ML estimates (not simulated directly).

Task: estimate the ML-HSE06 result for Ba7Sr2Gd2Sn4O16 (space group P1, no. 1).
Answer: ε∞ 4.3

Task: estimate the ML-r²SCAN result for KRbSb2O8 (space group P-1, no. 2).
Answer: ε∞ 2.7

Task: estimate the ML-HSE06 result for LaGaO3 (space group R-3c, no. 167).
Answer: ε∞ 4.3

Task: estimate the ML-HSE06, on the structure from r²SCAN+U result for Pr3SmCr4O12 (space group P63/m, no. 176).
Answer: ε∞ 4.8

Q: What does ML-HSE06 give for RbCaCl3 (space group R-3c, no. 167)?
A: The ε∞ is 2.5.

Q: What does ML-r²SCAN+U and HSE06 give for BiCo2Cl9 (space group C2, no. 5)?
A: The ε∞ is 3.9.

Q: What does ML-HSE06 give for SrTeO3 (space group C2221, no. 20)?
A: The ε∞ is 3.3.

Task: estimate the ML-r²SCAN and HSE06 result for IP3O9 (space group P21/c, no. 14).
Answer: ε∞ 2.8

Task: estimate the ML-r²SCAN+U+rVV10 and HSE06 result for FePb2(BO3)2 (space group C2/m, no. 12).
Answer: ε∞ 4.4

Q: What does ML-r²SCAN give for ScWO4F (space group P-1, no. 2)?
A: The r2SCAN high-frequency relative permittivity is 3.3.

Q: What does ML-HSE06 give for Li2PbNpO6 (space group R3, no. 146)?
A: The ε∞ is 4.7.

Q: What does ML-r²SCAN give for BaSrCu2S3 (space group Pnma, no. 62)?
A: The r2SCAN high-frequency relative permittivity is 6.4.